Caption: Si0.9457Ge0.0193Al0.041O2H0.017 unit cell. ML-estimated bandgap: 7.98 electron-volts. Take the ML-estimated highest phonon frequency of Ba2CuSi3 (Fddd, #70) to be 401 cm⁻¹.